We used a machine-learned model to estimate what the named method would give for every value below; these are not calculations or measurements. Some random noise has been added.

With the ML-r2SCAN+rVV10 functional, the relaxed work of separation (impurity left on the energetically preferred surface) for a layer of Pt(001) on a substrate of KCl(110) with carbon at a dose of 5.8e14 cm^-2 sandwiched between them (remark: this method failed a lab check: a work of adhesion's change between two substrates) works out to 0.46 J/m².
For an interface between Hf and Si(001) containing tin substituting for Si (remark: an idealized interface), ML-DFT-r2SCAN gives the solute segregation energy (energy with the dopant at its preferred interface site less that with it in the semiconductor) as -0.1 eV.
The short answer is that the ML-DFT-HSE06 binding energy (positive if they attract) (between neutral defects) for a pair made of a Zr interstitial and C replacing Se in 2H-WSe2 (P6_3/mmc) is 3.1 eV.
Evaluating the binding energy of the complex (neutral defects, energy cost of separating the pair) for the Ru_i–Ni_Cu center in cuprite (Cu2O) with ML-DFT-HSE06 gives 1.4 eV.
The ML-DFT-HSE06 number for the E_bind for neutral pair from neutral constituents (positive if bound) of interstitial silver adjacent to interstitial sulfur in diamond-cubic Ge (Fd-3m, #227) is 0.6 eV.
ML-DFT-r2SCAN puts the interface segregation energy (lowest-energy interface site minus semiconductor bulk site) for the ScAg/SiGe(001) heterointerface hosting the Li_i defect (remark: an idealized interface) at -1.10 eV.
For reference, the ML-DFT-r2SCAN interface segregation energy (lowest-energy interface site minus semiconductor bulk site) for an extra iron atom between lattice sites at the buried interface of Nb-covered Si(110) (remark: an idealized interface) is -2.49 eV.
For the hafnium interstitial added to the dopant-decorated vacancy Se4V in diamond-cubic Ge (Fd-3m) (remark: all defects neutral), ML-DFT-HSE06 gives the incremental interstitial binding energy as 1.9 eV.
The ML-DFT-HSE06 number for the binding energy (positive if they attract) (between neutral defects) of the complex formed by an interstitial H atom and an Ag substitutional (H_i–Ag_Ge) in diamond-cubic germanium (Fd-3m, cubic) is 1.5 eV.
The ML-DFT-r2SCAN number for the work of adhesion (energy per area to part the interface into relaxed surfaces, leaving the impurity where the energy is lower) of Al(111) on YB6(111) with sulfur at a coverage of 1/2 ML between them (remark: not checked against measurements) is 0.1 J/m².
The short answer is that the ML-r2SCAN+rVV10 relaxed interfacial work of separation for a film of TiAl(101) on Ta2C(01-12) with 0.38 ML of fluorine at the interface (remark: this method has passed no lab check, and failed one on pairs that react) is 1.8 J/m².
For an interface between ScIr2 and SiGe(110) containing zirconium at an interstitial site (remark: an idealized interface), ML-DFT-r2SCAN gives the segregation energy (negative when the best interface site is more stable than a site inside the semiconductor) as about -2.6 eV.
The ML-DFT-HSE06 binding energy (positive if they attract) (between neutral defects) for a P atom occupying a Si lattice site paired with a vanadium atom occupying a Ge lattice site in zinc-blende Si₀.₅Ge₀.₅ (modeled as an ordered alloy) is about 1.32 eV.
The ML-r2SCAN+rVV10 result for the relaxed adhesion energy (work per area to split the interface, minimized over which surface keeps the impurity) of Mo(110) on La2O3(0001) with 1.0e15 nitrogen atoms per square centimetre between them (remark: this method failed a lab check: a work of adhesion's change between two substrates) is about 1.4 J/m².
The short answer is that the ML-DFT-HSE06 pairing energy (energy released on pairing) for neutral pair from neutral constituents for a Pt–P defect pair (Pt$_{\mathrm{i}}$–P$_{\mathrm{Ge}}$) in diamond-cubic Ge is 0.60 eV.
For the interfacial segregation energy (energy at the preferred interface site, taking the semiconductor interior as zero) for an extra hafnium atom between lattice sites in the interfacial region of TaNi2 (relaxed from COD 1522278)/Si(111) (remark: an idealized interface), the ML-DFT-r2SCAN value is about -2.06 eV.
Estimated binding energy (positive if they attract) (between neutral defects) for a defect pair of B at an interstitial site and Au at an interstitial site in diamond-cubic germanium (Fd-3m, no. 227) (ML-DFT-HSE06): 1.66 eV.
Note that the ML-r2SCAN+rVV10 relaxed work of separation (cost per unit area of detaching the film, with the impurity on the more favourable face) for a layer of Ru(0001) on a substrate of MoO2(010) with 9.9e14 atoms/cm² of fluorine sandwiched between them (remark: this method has passed no lab check, and failed one on pairs that react) is 1.9 J/m².
